Estimated by a model fitted to DFT

estimated r2SCAN+rVV10 gives the Cr<sub>2</sub>AlC(0001)/HfSe<sub>2</sub>(0001) interface (remark: this method failed a lab check: work of separation) a W<sub>sep</sub> of 1.56 J m⁻². estimated r2SCAN+rVV10 predicts that the NbGe<sub>2</sub>(0001)/hexagonal CdS(0001)A interface (remark: this method failed a lab check: work of separation) has a W<sub>sep</sub> of 1.22 J m⁻². estimated r2SCAN+rVV10 predicts that the RuS<sub>2</sub>(100)/NaMgF<sub>3</sub>(101) interface has a W<sub>sep</sub> of 0.61 J m⁻². estimated r2SCAN+rVV10 gives the Ga(001)/RbLaO<sub>2</sub>(10-14) interface (remark: this method failed a lab check: work of separation) a W<sub>sep</sub> of 0.79 J m⁻². estimated r2SCAN+rVV10 predicts that the TiAl(101)/Ru<sub>7</sub>B<sub>3</sub>(0001) interface has a W<sub>sep</sub> of 5.34 J m⁻². estimated r2SCAN+rVV10 gives the TaAs<sub>2</sub>(20-1)/Hf<sub>3</sub>AlN(010) interface a W<sub>sep</sub> of 3.78 J m⁻². estimated r2SCAN+rVV10 predicts that the Ni<sub>3</sub>Si(110)/CaI<sub>2</sub>(0001) interface (remark: this method failed a lab check: work of separation) has a W<sub>sep</sub> of 0.63 J m⁻². estimated r2SCAN+rVV10 predicts that Pm-3m HfIr3(100) on Pnma Sr2Si(001) (remark: this method failed a lab check: work of separation) has a W<sub>sep</sub> of 3.27 J m⁻². estimated r2SCAN+rVV10 gives the Tb(0001)/IrSi(010) interface a W<sub>sep</sub> of 4.17 J m⁻². estimated r2SCAN+rVV10 predicts that the TiO<sub>2</sub>(112) (I4<sub>1</sub>/amd)/BaO<sub>2</sub>(001) interface has a W<sub>sep</sub> of 0.78 J m⁻². estimated r2SCAN+rVV10 predicts that the CaCd<sub>2</sub>As<sub>2</sub>(0001)/HfSe<sub>2</sub>(0001) interface has a W<sub>sep</sub> of 0.45 J m⁻². estimated r2SCAN+rVV10 predicts that the MnTiO<sub>3</sub>(10-14)/ferroelectric orthorhombic HfO<sub>2</sub>(100) interface has a W<sub>sep</sub> of 1.85 J m⁻². estimated r2SCAN+rVV10 predicts that Fm-3m Au(110) on P6/mmm MgB2(10-11) has a W<sub>sep</sub> of 2.35 J m⁻². estimated r2SCAN+rVV10 predicts that the NbRh<sub>3</sub>(110)/SrTiO<sub>3</sub>(110) interface (remark: this method failed a lab check: work of separation) has a W<sub>sep</sub> of 2.24 J m⁻². estimated r2SCAN+rVV10 predicts that the Ta<sub>2</sub>Si(112)/V<sub>6</sub>C<sub>5</sub>(0001) interface has a W<sub>sep</sub> of 5.35 J m⁻². estimated r2SCAN+rVV10 predicts that the Ni<sub>3</sub>Sn<sub>4</sub>(001)/La<sub>2</sub>O<sub>2</sub>Se(0001) interface (remark: this method failed a lab check: work of separation) has a W<sub>sep</sub> of 0.77 J m⁻². estimated r2SCAN+rVV10 predicts that Fd-3m MgAl2O4(110) on F-43m BeS(110) has a W<sub>sep</sub> of 1.45 J m⁻². estimated r2SCAN+rVV10 gives the In(101)/PbWO<sub>4</sub>(101) (scheelite structure) interface (remark: this method failed a lab check: a work of adhesion's change between two substrates) a W<sub>sep</sub> of 0.45 J m⁻². estimated r2SCAN+rVV10 predicts that the ZrTe<sub>3</sub>(10-1)/YScO<sub>3</sub>(100) interface (remark: this method failed a lab check: work of separation) has a W<sub>sep</sub> of 0.93 J m⁻². estimated r2SCAN+rVV10 gives the In(110)/LuMg(100) interface a W<sub>sep</sub> of 2.35 J m⁻². estimated r2SCAN+rVV10 gives the CuAl(11-2)/Li(110) interface a W<sub>sep</sub> of 1.91 J m⁻². estimated r2SCAN+rVV10 predicts that the Mo<sub>2</sub>N(001)/TaS<sub>2</sub>(0001) interface has a W<sub>sep</sub> of 2.1 J m⁻². estimated r2SCAN+rVV10 gives R-3m B6As(10-11) on F-43m ZnTe(110) a W<sub>sep</sub> of 1.45 J m⁻². estimated r2SCAN+rVV10 gives the Ir(111)/ScPO<sub>4</sub>(100) (zircon structure) interface (remark: this method failed a lab check: a work of adhesion's change between two substrates) a W<sub>sep</sub> of 0.66 J m⁻². estimated r2SCAN+rVV10 gives the Cu<sub>2</sub>GeTe<sub>3</sub>(121)/Cr<sub>2</sub>O<sub>3</sub>(01-12) interface (remark: this method failed a lab check: work of separation) a W<sub>sep</sub> of 0.94 J m⁻². estimated r2SCAN+rVV10 gives the PtO<sub>2</sub>(100)/ScF<sub>3</sub>(110) interface a W<sub>sep</sub> of 1.78 J m⁻². estimated r2SCAN+rVV10 gives the Ni(111)/Mo<sub>5</sub>Si<sub>3</sub>(110) interface a W<sub>sep</sub> of 4.31 J m⁻². estimated r2SCAN+rVV10 gives the Sb(0001)/SnO<sub>2</sub>(101) (rutile structure) interface (remark: this method failed a lab check: a work of adhesion's change between two substrates) a W<sub>sep</sub> of 0.64 J m⁻². estimated r2SCAN+rVV10 predicts that the ZnTe(110)/InTaO<sub>4</sub>(110) interface has a W<sub>sep</sub> of 0.54 J m⁻². estimated r2SCAN+rVV10 predicts that the Ni(001)/Pd<sub>2</sub>Si(11−21) (Fe2P structure) interface (remark: this method has passed no lab check, and failed one on pairs that react) has a W<sub>sep</sub> of 4.03 J m⁻². estimated r2SCAN+rVV10 gives the HfRu(111)/TiCoSb(110) interface (remark: this method failed a lab check: work of separation) a W<sub>sep</sub> of 3.55 J m⁻². estimated r2SCAN+rVV10 predicts that the AgCl(100)/AlAs(100) interface has a W<sub>sep</sub> of 1.41 J m⁻².